Approximate values from a learned model for materials that may not exist.

## ZnCo7 [#225]
ML-r²SCAN results
single-crystal elastic constant C11: 227 GPa

## ZrBeP2 [#122]
ML-r2SCAN+rVV10 and r2SCAN results
largest longitudinal piezoelectric modulus d: 1.8 pC/N